formula; space group; theory; remark; result
amorphous Fe18Ta6W9Zr67; -; ML-DFT (r2SCAN); a learned potential made the glass; density (d) 8.16 g/cc
AgAlS2 (101) [I-42d] grown on CdSnAs2 (101) [I-42d]; -; ML-r²SCAN+rVV10 with HSE06 band edges; -; valence band discontinuity ΔE_v (positive if higher in AgAlS2) -1.23 eV
BaHfN2 (001) [P4/nmm] grown on InN (11-20) [P6_3mc]; -; ML-r²SCAN+rVV10 with HSE06 band edges; -; valence band discontinuity ΔE_v (positive if higher in BaHfN2) 0.23 eV
In3CoO6; P-421m; ML-r²SCAN+U and HSE06; -; static k value 14.7